ML-r2SCAN+rVV10 predicts that amorphous AlBMgOxNy (Al:B:Mg = 75:21:4, O:N = 81:19) (remark: a learned potential made the glass) has a Young's modulus of 151 GPa. ML-r²SCAN predicts that Zr9TaNb7W3C20 in P321 has an electrical resistivity at 300 K of 53 μΩ cm.